Output of a DFT surrogate for possibly hypothetical materials.

rhombohedral Zr2MoNi intermetallic [#166]
functional: ML-r²SCAN
cohesion energy: 5.59 eV per atom

ZrS2F2 [P-1]
functional: ML-r2SCAN+rVV10 shifted to the HSE06 gap
double refraction at long wavelengths: 0.31